However they are worded, all statements below give machine-learned estimates of the named method's results, not calculations or measurements. Some random noise has been added.

At the ML-r2SCAN level, the interface segregation energy (referenced to the dopant inside the semiconductor, negative if the best interface site attracts it) for the Ti interstitial at the Au/Si(111) interface (remark: an idealized interface) is -2.02 eV.
The segregation energy per dopant atom obtained with ML-r2SCAN for Al on the Si sublattice at the Si(111) face beneath a layer of TiPt3 (relaxed from COD 1539263) (remark: an idealized interface) is -1.6 eV.
Property: best-site segregation energy; system: S at a site normally held by Ge located at the Ge(001)/amorphous Ho0.7Si0.3O1.41N0.16 boundary (remark: an idealized interface; a learned potential made the glass); ML-r2SCAN value: about -1.95 eV.
When an extra Ti atom between lattice sites at the buried interface of Gd5Si3 (relaxed from COD 1533596)-covered Ge(111) (remark: an idealized interface) is treated with ML-r2SCAN, the solute segregation energy (energy with the dopant at its preferred interface site less that with it in the semiconductor) is -3.5 eV.
The short answer is that the ML-r2SCAN segregation energy (energy change on moving the dopant from inside the semiconductor to its most stable interface site) for an extra Zn atom between lattice sites located at the Si(111)/TiAl boundary (remark: an idealized interface) is -2.26 eV.
If ML-r2SCAN is used for an interface between amorphous La0.8Si0.2O1.6 and Si(001) containing the C-on-Si substitution (remark: an idealized interface; a learned potential made the glass), the resulting bulk-to-interface segregation energy is -0.7 eV.
For an extra Mn atom between lattice sites in the interfacial region of SrSi/Si(110) (remark: an idealized interface), the ML-r2SCAN segregation energy (final minus initial energy as the dopant leaves the semiconductor interior for the best interface site) is -1.5 eV.
In ML-r2SCAN, the interface segregation energy associated with VIr3 on Si(111) with a substitutional C atom at the interface (remark: an idealized interface) is about -0.96 eV.
With the ML-r2SCAN functional, the interface segregation energy (lowest-energy interface site minus semiconductor bulk site) for the vanadium interstitial at the interface of Ge(110) with an overlayer of YSi (remark: an idealized interface) works out to about -2.8 eV.
For interstitial Hf where GdSi2 meets Si(001) (remark: an idealized interface), ML-r2SCAN gives the interfacial segregation energy as about -3.6 eV.
The table lists the ML-r2SCAN best-site segregation energy for the Co_i defect at the interface of Ge(110) with an overlayer of Sb (arsenic type) (remark: an idealized interface) as -1.3 eV.
We report the ML-r2SCAN best-site segregation energy (interface minus semiconductor interior) for the F_i defect where WC meets Si(001) (remark: an idealized interface) as -1.07 eV.
In the case of a substitutional B atom at the plane of contact between ScAl3 and SiGe(001) (remark: an idealized interface), the interface segregation energy from ML-r2SCAN is -0.44 eV.
The ML-r2SCAN number for the segregation energy (dopant energy at the best interface site minus that inside the semiconductor) of an interface between V3Si (A15) and SiGe(001) containing the As_Si substitutional defect (remark: an idealized interface) is -0.9 eV.
The value we adopt for the ML-r2SCAN interface segregation energy (referenced to the dopant inside the semiconductor, negative if the best interface site attracts it) of Se on a host lattice site sitting between the Mo film and the Si(001) surface (remark: an idealized interface) is -1.80 eV.
With exchange and correlation described by ML-r2SCAN, the segregation energy per dopant atom for Zn occupying one Si site at the junction of Ga and Si(001) (remark: an idealized interface) is -1.3 eV.
Turning to B at an interstitial site at the interface of Si(111) with an overlayer of YGa2 (remark: an idealized interface), the ML-r2SCAN segregation energy (energy change on moving the dopant from inside the semiconductor to its most stable interface site) amounts to -3.0 eV.
Method: ML-r2SCAN; property: interface segregation energy; structure: one Se atom in place of a host Si atom in the interfacial region of Au (fcc)/Si(111) (remark: an idealized interface); value: -1.4 eV.
